Estimates for ideal, clean interfaces

When Mo$_3$Ga (110) (Pm-3n) grown on Mo$_3$B$_2$ (201) (P4/mbm) is calculated with ML-estimated r2SCAN+rVV10, the W$_{sep}$ is 4.81 J/m2.

When Ga$_4$GeO$_8$ (20-1) (C2/m) grown on SiC (110) (F-43m) is calculated with ML-estimated r2SCAN+rVV10, the W$_{sep}$ is 1.56 J/m2.

When YSi$_2$ (001) (I4$_1$/amd) grown on LaMg (100) (Pm-3m) is calculated with ML-estimated r2SCAN+rVV10, the W$_{sep}$ is 2.64 J/m2.

We ran ML-estimated r2SCAN+rVV10 on NiSi (001) (Pnma) grown on Fe$_3$C (010) (Pnma) and found that its W$_{sep}$ is 3.86 J/m2.

When SnSe (100) (Pnma) grown on KCl (110) (Fm-3m) is calculated with ML-estimated r2SCAN+rVV10, the W$_{sep}$ is 0.27 J/m2.

We ran ML-estimated r2SCAN+rVV10 on Ni (111) (Fm-3m) grown on PbTiO$_3$ (210) (P4mm) (remark: this method failed a lab check: work of separation) and found that its W$_{sep}$ is 1.62 J/m2.

We ran ML-estimated r2SCAN+rVV10 on SrHg (111) (Pm-3m) grown on ThRh$_3$ (100) (Pm-3m) and found that its W$_{sep}$ is 2.8 J/m2.

We ran ML-estimated r2SCAN+rVV10 on TaC (100) (Fm-3m) grown on LiPd (10-10) (P-6m2) and found that its W$_{sep}$ is 2.44 J/m2.

When Ti$_2$N (111) (P4$_2$/mnm) grown on Pd$_2$B (110) (Pnnm) is calculated with ML-estimated r2SCAN+rVV10, the W$_{sep}$ is 3.29 J/m2.

We ran ML-estimated r2SCAN+rVV10 on a HfO2(010) (Pbca)/cubic Cs2PtCl6(100) junction and found that its W$_{sep}$ is 0.22 J/m2.

When Ti$_4$O$_5$ (100) (I4/m) grown on Au (111) (Fm-3m) is calculated with ML-estimated r2SCAN+rVV10, the W$_{sep}$ is 2.36 J/m2.

We ran ML-estimated r2SCAN+rVV10 on the Cu (001)/Bi$_2$O$_3$ (−101) interface (remark: this method failed a lab check: a work of adhesion's change between two substrates) and found that its W$_{sep}$ is 1.07 J/m2.